Machine-learning estimates, not calculations

argutite (germania), complex of a Na interstitial and a Ge-site vacancy (Na<sub>i</sub>–V<sub>Ge</sub>) | estimated HSE06 (remark: shallow levels aren't counted) | (0/2-) transition level above the valence band: 1.28 eV
wurtzite GaN (P63mc), B on Ga's site next to W on Ga's site | estimated HSE06 (remark: shallow levels aren't counted) | (2+/+) double donor level above the valence band: 1.92 eV
sphalerite-type cadmium telluride, complex of a Na interstitial and Ti incorporated on the Cd sublattice (Na<sub>i</sub>–Ti<sub>Cd</sub>) | surrogate HSE06 (remark: shallow levels aren't counted) | (3+/+) transition level above the valence band: 0.46 eV
quartz (silicon dioxide) (P3<sub>2</sub>21, no. 154), complex of Hf incorporated on the Si sublattice and Ca incorporated on the Si sublattice (HfSi–CaSi) | estimated HSE06 (remark: shallow levels aren't counted) | (+/0) donor level above the valence band: 0.67 eV
tungstenite (tungsten disulphide) (P6<sub>3</sub>/mmc, no. 194), complex of Ti incorporated on the W sublattice and In incorporated on the W sublattice (TiW–InW) | surrogate HSE06 (remark: shallow levels aren't counted) | (-/2-) double acceptor level above the valence band: 0.48 eV
θ-aluminum oxide (C2/m, no. 12), complex of a N interstitial and Ca incorporated on the Al sublattice (N<sub>i</sub>–Ca<sub>Al</sub>) | surrogate HSE06 (remark: shallow levels aren't counted) | (+/0) donor level above the valence band: 1.31 eV
ceria (cerium dioxide), complex of Si incorporated on the O sublattice and Cl incorporated on the O sublattice (SiO–ClO) | surrogate HSE06 (remark: shallow levels aren't counted) | (5+/3+) transition level above the valence band: 2.01 eV
diamond cubic silicon (Fd-3m, no. 227), complex of a H interstitial and a Fe interstitial (H<sub>i</sub>–Fe<sub>i</sub>) | estimated HSE06 (remark: shallow levels aren't counted) | (+/0) donor level above the valence band: 0.05 eV
α-stannous oxide, complex of Zr incorporated on the Sn sublattice and K incorporated on the Sn sublattice (ZrSn–KSn) | ML-estimated HSE06 (remark: shallow levels aren't counted) | (0/-) acceptor level above the valence band: 0.14 eV
zinc blende gallium(III) arsenide (F-43m, no. 216), complex of a H interstitial and Ti incorporated on the Ga sublattice (H<sub>i</sub>–Ti<sub>Ga</sub>) | ML-HSE06 (remark: shallow levels aren't counted) | (2+/+) double donor level above the valence band: 0.24 eV
ferroelectric orthorhombic hafnia, complex of Na incorporated on the Hf sublattice and Al incorporated on the Hf sublattice (NaHf–AlHf) | ML-estimated HSE06 (remark: shallow levels aren't counted) | (-/2-) double acceptor level above the valence band: 1.34 eV
baddeleyite (zirconium dioxide), complex of an O interstitial and Zn incorporated on the Zr sublattice (O<sub>i</sub>–Zn<sub>Zr</sub>) | surrogate HSE06 (remark: shallow levels aren't counted) | (0/2-) transition level above the valence band: 1.71 eV